Surrogate-model predictions

monoclinic HfO2 (P21/c), interstitial Fe next to interstitial Li / ML-estimated HSE / binding energy (positive if they attract) (between neutral defects): 0.42 eV